Estimates for ideal, clean interfaces

| Formula | Method | Remark | Interfacial work of separation [J/m^2] |
|---|---|---|---|
| hexagonal LaGa<sub>2</sub>(10-12) on top of chalcopyrite CuAlTe<sub>2</sub>(001) | estimated r²SCAN+rVV10 | this method failed a lab check: work of separation | 1.62 |
| cubic SrPd<sub>2</sub>(100) on top of orthorhombic KCuO<sub>2</sub>(010) | estimated r²SCAN+rVV10 | this method failed a lab check: work of separation | 1.34 |